L12 CuAu₃(111) grown on rhombohedral SrZrN₂(101̄4) | ML-r2SCAN+rVV10 (remark: this method failed a lab check) | work of separation 1.38 J/m²
cubic TiN(100) grown on hexagonal Ru(0001), lattice match 2 | ML-r2SCAN+rVV10 (remark: this method failed a lab check) | work of separation 2.76 J/m²
tetragonal ZrS(001) grown on tetragonal Cu₂WS₄(001) | ML-r2SCAN+rVV10 (remark: this method failed a lab check) | work of separation 0.47 J/m²
cubic InSb(110) grown on SiO₂(101) (P4₁2₁2) | ML-r2SCAN+rVV10 (remark: this method failed a lab check) | work of separation 1.37 J/m²